monoclinic Ra3Ca3Ga4N8 in C2/c, no. 15 was studied in ML-r²SCAN, where its energy difference between the first and second conduction bands equals 0.63 eV.
orthorhombic Cs3AuPb2Sn2 in Pmmn, no. 59 was studied in ML-r²SCAN+rVV10, where its energy difference between the first and second conduction bands equals 0.03 eV.
monoclinic TlKSb2S4 in C2, no. 5 was studied in ML-r²SCAN+rVV10, where its energy difference between the first and second conduction bands equals 0.45 eV.
Within ML-r²SCAN+rVV10, trigonal LiHgPaBr6 in P-31c, no. 163 is found to have an energy difference between the first and second conduction bands of 0.00 eV.
triclinic C14H26AcN2O14S2 in P-1, no. 2 was studied in ML-r²SCAN+rVV10, where its energy difference between the first and second conduction bands equals 0.16 eV.
orthorhombic K2CaZnAs2 in Ibam, no. 72 was studied in ML-r²SCAN+rVV10, where its energy difference between the first and second conduction bands equals 0.54 eV.
orthorhombic K2AsP2 in Fmmm, no. 69 was studied in ML-r²SCAN+rVV10, where its energy difference between the first and second conduction bands equals 0.25 eV.
Within ML-r²SCAN, monoclinic Sr2TmTaO6 in P21/c, no. 14 is found to have an energy difference between the first and second conduction bands of 0.02 eV.
Within ML-r²SCAN, YCuSc4S8 in R3m is found to have an energy difference between the first and second conduction bands of 0.16 eV.
Within ML-r²SCAN+rVV10, monoclinic ScHg3AsPd3S10 in Cm, no. 8 is found to have an energy difference between the first and second conduction bands of 0.41 eV.
Within ML-r²SCAN, tetragonal Sn4BeS5 in I4, no. 79 is found to have an energy difference between the first and second conduction bands of 0.35 eV.
monoclinic K2Ca3Si3O10 in C2/c, no. 15 was studied in ML-r²SCAN, where its energy difference between the first and second conduction bands equals 0.82 eV.
Within ML-r²SCAN+rVV10, tetragonal Cs28Mg3Ag14Sb8As7P in P42, no. 77 is found to have an energy difference between the first and second conduction bands of 0.13 eV.
orthorhombic Al2MoO4(SeO3)2 in Pnma, no. 62 was studied in ML-r²SCAN, where its energy difference between the first and second conduction bands equals 0.00 eV.
Within ML-r²SCAN, tetragonal Mg7GeB14C14 in I-4, no. 82 is found to have an energy difference between the first and second conduction bands of 0.58 eV.
Within ML-r²SCAN, orthorhombic C12H12N2O7 in P21212, no. 18 is found to have an energy difference between the first and second conduction bands of 0.01 eV.